Estimated by a model fitted to DFT

N substituting Si and migrating via a Si vacancy with charge 0 in SiC (4H) was studied in ML-r2SCAN, where its kinetic barrier to long-range diffusion equals 6.52 eV. Within ML-estimated HSE06, the zirconium vacancy beside an Al_Zr substitution in HfZrO4 [Pc] (an ordered alloy) (remark: shallow levels aren't counted) is found to have a -3/-5 ionization level above the VBM of 2.22 eV. The +4 state of mobile interstitial Ru in AlN [P63mc] (wurtzite) was studied in surrogate r2SCAN, where its diffusion barrier equals 2.76 eV. The +1 state of interstitial Mn atoms in InGaAs2 (ordered zinc-blende) was studied in ML-r2SCAN, where its migration enthalpy equals 0.4 eV. Within estimated r2SCAN, W_i in the +1 charge state in InGaZnO4 [P2/m] (ordered crystalline) is found to have a hopping barrier for long-range diffusion of 0.9 eV. The -1 state of I on the Ge site paired with a Ge vacancy in Ge (diamond-cubic) was studied in surrogate r2SCAN, where its migration barrier equals 1.34 eV. Within ML-HSE06, the O monovacancy in the first coordination shell of the Li_i defect in β-Ga2O3 (remark: shallow levels aren't counted) is found to have a transition level above valence band (+3/+1) of 2.39 eV. An interstitial Cr atom directly beside substitutional C on the Al site in α-Al2O3 was studied in ML-HSE06, where its binding energy for all-neutral constituents equals 3.75 eV. Within ML-predicted HSE06, the 1NN complex of the Y-on-Ga substitution with one Ga atom in an interstitial position in wurtzite GaN (remark: shallow levels aren't counted) is found to have a ε(+1/-1) − E_V of 3.1 eV. The +4 state of interstitial Hf in diamond was studied in ML-predicted r2SCAN, where its kinetic barrier to long-range diffusion equals 2.62 eV. Substitutional Sr on the Si site adjacent to substitutional Li on the Si site in α-quartz SiO2 was studied in ML-estimated HSE06, where its pair binding energy (Li_Si(0) + Sr_Si(0) → Li_Si–Sr_Si(0)) equals 4.35 eV. Within ML-predicted HSE06, the Ti_Hf substitutional defect immediately neighbouring substitutional Be on the Hf site in monoclinic HfO2 is found to have a fixed-charge binding energy for Be_Hf(-2) + Ti_Hf(0) → Be_Hf–Ti_Hf(-2) of 0.32 eV. Within ML-HSE06, Na substituting for In beside a Mg atom occupying an In site in bixbyite In2O3 is found to have a stabilization energy of the pair in Mg_In(-1) + Na_In(-2) → Mg_In–Na_In(-3) of -0.78 eV. The K_Zr-Ta_Zr complex in monoclinic ZrO2 [P21/c] was studied in surrogate HSE06, where its binding energy with the Fermi level at the host's own trapped hole's level equals 0.05 eV. The Te_Si-Be_i complex in silicon was studied in ML-predicted HSE06, where its binding energy (positive if they attract) (Fermi level at mid-gap) equals 0.81 eV. The interstitial Se atom with charge -2 in AlAs [F-43m] (zinc-blende) was studied in surrogate HSE06, where its hopping barrier for long-range diffusion equals 1.26 eV.